Machine-learning estimates, not calculations

{"formula": "Ti5Se4(100) on hexagonal GaN(10-10)", "xc": "ML-predicted r2SCAN+rVV10", "remark": "this method failed a lab check: work of separation", "W_sep [J/m2]": 0.72}
{"formula": "LaH2(111) on YRh2(111)", "xc": "ML-predicted r2SCAN+rVV10", "W_sep [J/m2]": 2.18}
{"formula": "NiMnSb(100) on ScNiSb(110)", "xc": "ML-predicted r2SCAN+rVV10", "remark": "this method failed a lab check: work of separation", "W_sep [J/m2]": 2.57}
{"formula": "Cu(100) on Zn2V2O7(111)", "xc": "ML-predicted r2SCAN+rVV10", "remark": "this method failed a lab check: work of separation", "W_sep [J/m2]": 1.1}
{"formula": "SrMoO4(001) on BaSb2O6(10-12)", "xc": "ML-predicted r2SCAN+rVV10", "W_sep [J/m2]": 1.06}
{"formula": "Ir(110) on Bi4Ge3O12(110)", "xc": "ML-predicted r2SCAN+rVV10", "remark": "this method failed a lab check: work of separation", "W_sep [J/m2]": 1.97}
{"formula": "Pnnm Ti2Se(110) on Fm-3m Ir(110)", "xc": "ML-predicted r2SCAN+rVV10", "W_sep [J/m2]": 5.51}
{"formula": "PrH2(111) on Ca3AsN(110)", "xc": "ML-predicted r2SCAN+rVV10", "remark": "this method failed a lab check: work of separation", "W_sep [J/m2]": 0.82}
{"formula": "interface between Ce(001) and BaO-terminated BaTiO3(001)", "xc": "ML-predicted r2SCAN+rVV10", "remark": "this method failed a lab check: a work of adhesion's change between two substrates", "W_sep [J/m2]": 1.08}
{"formula": "Ta(110) on SrPd2(111)", "xc": "ML-predicted r2SCAN+rVV10", "W_sep [J/m2]": 2.62}
{"formula": "interface between Mo(110) and BaO-terminated BaSnO3(001)", "xc": "ML-predicted r2SCAN+rVV10", "remark": "this method failed a lab check: a work of adhesion's change between two substrates", "W_sep [J/m2]": 1.07}
{"formula": "CaCd2P2(10-11) on RbHoSe2(10-11)", "xc": "ML-predicted r2SCAN+rVV10", "W_sep [J/m2]": 0.58}
{"formula": "HfSi2(010) on RuS2(100)", "xc": "ML-predicted r2SCAN+rVV10", "remark": "this method failed a lab check: work of separation", "W_sep [J/m2]": 2.74}
{"formula": "TaB2(0001) on TaON(100)", "xc": "ML-predicted r2SCAN+rVV10", "remark": "this method failed a lab check: work of separation", "W_sep [J/m2]": 2.97}
{"formula": "interface between Ce(001) and Hf-terminated SrHfO3(010)", "xc": "ML-predicted r2SCAN+rVV10", "remark": "this method failed a lab check: a work of adhesion's change between two substrates", "W_sep [J/m2]": 1.75}
{"formula": "FeNi3(110) on Rb2PbCl6(110)", "xc": "ML-predicted r2SCAN+rVV10", "remark": "this method failed a lab check: work of separation", "W_sep [J/m2]": 1.7}
{"formula": "I4/mmm VNi3(112) on I-42d CuInS2(101)", "xc": "ML-predicted r2SCAN+rVV10", "remark": "this method failed a lab check: work of separation", "W_sep [J/m2]": 2.46}
{"formula": "hexagonal La(0001) on Ti2Se(100)", "xc": "ML-predicted r2SCAN+rVV10", "W_sep [J/m2]": 2.34}
{"formula": "P6/mmm ThNi2(10-10) on Fm-3m Li2Te(110)", "xc": "ML-predicted r2SCAN+rVV10", "remark": "this method failed a lab check: work of separation", "W_sep [J/m2]": 1.29}
{"formula": "PaAs2(001) on CaMg2Sb2(0001)", "xc": "ML-predicted r2SCAN+rVV10", "remark": "this method failed a lab check: work of separation", "W_sep [J/m2]": 0.83}
{"formula": "Fm-3m LaSb(100) on Pnnm PtO2(010)", "xc": "ML-predicted r2SCAN+rVV10", "remark": "this method failed a lab check: work of separation", "W_sep [J/m2]": 3.78}
{"formula": "I4/mcm Nb5Ge3(211) on R-3 Pd20Te7(11-20)", "xc": "ML-predicted r2SCAN+rVV10", "W_sep [J/m2]": 3.39}
{"formula": "Co2FeAl(100) on ThRh3(100)", "xc": "ML-predicted r2SCAN+rVV10", "W_sep [J/m2]": 5.97}
{"formula": "IrO2(110) on DyH2(111)", "xc": "ML-predicted r2SCAN+rVV10", "W_sep [J/m2]": 4.08}